trigonal RbAgTeCl6 (#149) by ML-r2SCAN+rVV10 => hole mass 19 m_e
Rb4UO2(PO4)2 (P42/nmc) by ML-r2SCAN => hole mass 11 m_e
orthorhombic Cu(PF6)F (#74) by ML-r2SCAN => hole mass 17 m_e
monoclinic Sr4Sb6Te3Se4 (#14) by ML-r2SCAN+rVV10 => hole mass 0.4 m_e
triclinic PtCr3P6Te2O24 (#1) by ML-r2SCAN+U => hole mass 19 m_e
tetragonal La2Cu2O2TeSe (#99) by ML-r2SCAN => hole mass 0.6 m_e
tetragonal HfGeO4 (#141) by ML-r2SCAN+rVV10, averaged at 300 K => mean hole mass 2.7 mₑ
cubic Ca3AsCl3 (#221) by ML-r2SCAN+rVV10 => hole mass 0.5 m_e
tetragonal Ba2SbH (#82) by ML-r2SCAN+rVV10 => hole mass 0.7 m_e
La2NSeBr (C2/m) by ML-r2SCAN => hole mass 2.2 m_e
orthorhombic SrZnNiO3 (#26) by ML-r2SCAN+U => hole mass 3.0 m_e
monoclinic CaAuScS3 (#4) by ML-r2SCAN+rVV10, averaged at 300 K => mean hole mass 0.8 mₑ
monoclinic TlAlP2Se6 (#14) by ML-r2SCAN+rVV10 => hole mass 1.5 m_e
hexagonal In3Ta3O6(BO3)2 (#189) by ML-r2SCAN => hole mass 2.2 m_e
orthorhombic Ag2GaAlO4 (#42) by ML-r2SCAN => hole mass 2.6 m_e
orthorhombic Cu(HF2)2 (#70) by ML-r2SCAN+rVV10 => hole mass 15 m_e
monoclinic SrCuScSe3 (#11) by ML-r2SCAN => hole mass 0.9 m_e
monoclinic KSi2P3 (#15) by ML-r2SCAN => hole mass 1.0 m_e
monoclinic Sr6Y8CuSnO21 (#9) by ML-r2SCAN+rVV10 => hole mass 21 m_e
orthorhombic Mn2TiSiS4 (#31) by ML-r2SCAN, without spin-orbit coupling, averaged at 300 K, over all directions => mean hole mass 1.8 mₑ
Li2MgNiF6 (R3) by ML-r2SCAN+U => hole mass 25 m_e
monoclinic InPtSbO6 (#4) by ML-r2SCAN => hole mass 4 m_e
Bi6MgO4(AsO4)4 (P1) by ML-r2SCAN => hole mass 7 m_e
monoclinic Na2UW2O10 (#12) by ML-r2SCAN => hole mass 4 m_e